Q: What does ML-r2SCAN give for a film of HfSb on a-Al2O3, interfacial oxygen 7 nm⁻² (remark: a learned potential made the glass)?
A: The unrelaxed work of separation is 2.70 J/m².

Q: What does ML-r2SCAN+rVV10 give for the orthorhombic YGe3(001)/tetragonal Sn(101) interface (remark: this method failed a lab check)?
A: The work of separation is 1.33 J/m².

Q: What does ML-r2SCAN+rVV10 with HSE06 band edges give for the cubic AlSb(111)A/hexagonal MoS2(0001) heterointerface, lattice match 2?
A: The valence offset (film less substrate) is 0.82 eV.

Q: What does ML-r2SCAN+rVV10 give for a-Si4B66C12H18 (at.%, ρ = 2.004 g/cm³) (remark: a learned potential made the glass)?
A: The Young's modulus is 204 GPa.

Task: estimate the ML-r2SCAN+rVV10 result for a Ni(111)/NbSi2(0001) (C40 structure) stack (remark: this method failed a lab check).
Answer: work of separation 4.77 J/m²

Task: estimate the ML-HSE06 result for NbTeSeI2 (P31).
Answer: estimated band gap 1.54 eV

Task: estimate the ML-PBEsol result for yttrium hafnium oxide (Y3HfO6) (P2_1/m, monoclinic).
Answer: formation energy -3.50 eV/atom

Q: What does ML-HSE06 on a learned potential's paths give for oxygen vacancy (V_O) diffusion in ordered Hf0.875Zr0.125O2 (P1, triclinic) (ion charge: -2, path: the easiest)?
A: The migration barrier is 0.67 eV.

Task: estimate the ML-HSE06 result for Pt on Cd's site in CdMg4Te4O (Imm2) (remark: further charges may be stable).
Answer: transition level above valence band (+1/0) 0.44 eV

Task: estimate the ML-r2SCAN+rVV10 with HSE06 band edges result for an Ag(111)/Ta3N5(110) (pseudobrookite structure) stack.
Answer: electron barrier 0.31 eV

Task: estimate the ML-RPBE result for the (100) surface of LaY4PC10 (P1).
Answer: adsorption energy of H by RPBE 0.03 eV

Task: estimate the ML-HSE06 + SOC result for the In0.875Ga0.125As0.3125P0.6875–InxAl1−xAs (x = 0.6875) heterointerface (substrate: InAs0.9375Sb0.0625(001)) (remark: this method failed a lab check).
Answer: hole barrier from the first layer into the second -0.03 eV

Task: estimate the ML model of a dielectric-dependent hybrid + SOC result for the PbTiO3–K0.5Na0.5Ta0.75Nb0.25O3 heterointerface (substrate: SrTiO3(001)) (remark: this method failed a lab check).
Answer: electron barrier from the first layer into the second 0.03 eV

Task: estimate the ML-r2SCAN result for a film of largely disordered NiTa on a-Al2O3 (remark: a learned potential made the glass).
Answer: unrelaxed work of separation 3.26 J/m²

Task: estimate the ML-r2SCAN result for Sr2Ga8Co3Ag9 (P-6m2).
Answer: plasma frequency 3.03 eV

Q: What does ML-r2SCAN+rVV10 give for amorphous 78SiO2·9.1B2O3·8.5P2O5·4.3Al2O3 (remark: a learned potential made the glass)?
A: The formation energy is -2.82 eV/atom.

Task: estimate the ML-r2SCAN+U result for Mn2BMoO4 (R-3m, rhombohedral).
Answer: estimated band gap 2.16 eV

Task: estimate the ML model of a dielectric-dependent hybrid + SOC result for the β-Al0.5In0.25Ga1.25O3–β-Al1.5In0.25Ga0.25O3 heterointerface (substrate: β-Al0.75Ga1.25O3(001)) (remark: this method failed a lab check).
Answer: electron barrier from the first layer into the second 0.71 eV

Task: estimate the ML-r2SCAN with HSE06 band edges result for Al on C's site in K2PtC2 (P-3m1) (remark: further charges may be stable).
Answer: transition level above valence band (+1/0) 0.61 eV

Q: What does ML-r2SCAN+rVV10 give for sodium holmium lanthanum telluride (Na2HoLaTe4) (P-3m1, trigonal)?
A: The shear modulus is 19.8 GPa.

Q: What does ML-r2SCAN+rVV10 give for the rhombohedral Sb(0001)/cubic V(100) interface, lattice match 3 (remark: this method failed a lab check)?
A: The work of separation is 2.62 J/m².

Task: estimate the ML-r2SCAN+rVV10 result for a NiAl(110)/NbC(110) (rock salt structure) stack (remark: this method failed a lab check).
Answer: work of separation 3.53 J/m²

Task: estimate the ML-r2SCAN result for hafnium carbide (HfC) (Fm-3m, cubic).
Answer: resistivity at 300 K 13.9 μΩ cm

Task: estimate the ML-r2SCAN result for RaB2F8 (P2_12_12_1, orthorhombic).
Answer: mean lattice thermal conductivity with one isotope of each element at 300 K by the Boltzmann equation in r2SCAN 0.73 W/(m K)

Q: What does ML-r2SCAN give for the (0001) surface of chromium iridium nitride (Cr2Ir3N) (P-6m2, hexagonal)?
A: The work function is 5.80 eV.

Q: What does ML-r2SCAN+rVV10 give for Ag(111) on NbB(111) (CrB structure) (remark: this method failed a lab check)?
A: The work of separation is 2.50 J/m².

Q: What does ML-r2SCAN+rVV10 give for MgIn4Fe6Ag2Sn3Te16 (Cc)?
A: The mean linear thermal expansion at 300 K is 7.0 ppm/K.

Task: estimate the ML-r2SCAN result for the (001) surface of Si3GeSe8 (Cm).
Answer: surface energy 0.06 J/m2

Task: estimate the ML-r2SCAN result for a-Si63B37 (at.%) (remark: a learned potential made the glass).
Answer: formation energy 0.24 eV/atom

Task: estimate the ML-r2SCAN result for Y2CaF8 (C2/m) (remark: without LO-TO splitting).
Answer: highest zone-center phonon 490 cm-1

Q: What does an ML model of a dielectric-dependent hybrid + SOC give for the AgNbxTa1−xO3 (x = 0.75)–Ba0.5Ca0.5Sn0.75Ti0.25O3 heterointerface (substrate: K0.5Na0.5Ta0.5Nb0.5O3(001)) (remark: this method failed a lab check)?
A: The hole barrier from the first layer into the second is 1.21 eV.

Q: What does ML-r2SCAN+rVV10 with HSE06 band edges give for monolayer BiOBr on a Pt(100) electrode (remark: this method failed a lab check)?
A: The electron barrier is -0.15 eV.